# Surrogate-model predictions for possibly hypothetical materials

ML-r2SCAN shifted to the HSE06 gap gives GdHg4O(GaO3)3 in P-1 a n(589 nm) of 2.17.
ML-r2SCAN shifted to the HSE06 gap with spin–orbit coupling predicts that LaPoI in Pmmn has a n(589 nm) of 3.10.
ML-r2SCAN shifted to the HSE06 gap gives Ca3Sc2MoO9 in P-3m1 a n(589 nm) of 2.23.
ML-r2SCAN+U shifted to the HSE06 gap gives Cs3CoF6 in C2/m a n(589 nm) of 1.54.
ML-r2SCAN+rVV10 shifted to the HSE06 gap gives HgSbSeBr in P3m1 a n(589 nm) of 3.66.
ML-r2SCAN+U shifted to the HSE06 gap gives monoclinic Ba₃Fe₂WO₉ in C2/m, #12 a n(589 nm) of 2.31.
ML-r2SCAN+rVV10 shifted to the HSE06 gap predicts that K3Tl3HgBr8 in R-3m has a n(589 nm) of 1.95.
ML-r2SCAN shifted to the HSE06 gap gives monoclinic TiSnSi₂O₇ in C2, #5 a n(589 nm) of 2.18.
ML-r2SCAN shifted to the HSE06 gap gives Rb2GaHF4 in Ama2 a n(589 nm) of 1.46.
ML-r2SCAN shifted to the HSE06 gap predicts that Na4CePu3S8 in R-3m has a n(589 nm) of 2.34.
ML-r2SCAN+rVV10 shifted to the HSE06 gap predicts that tetragonal Fr₃Hg₂Cl₂F₅ in I4/mmm, #139 has a n(589 nm) of 1.78.
ML-r2SCAN shifted to the HSE06 gap with spin–orbit coupling predicts that monoclinic Rb₆Al₃Tl₂Ga₆Ag₃O₆ in C2/m, #12 has a n(589 nm) of 3.13.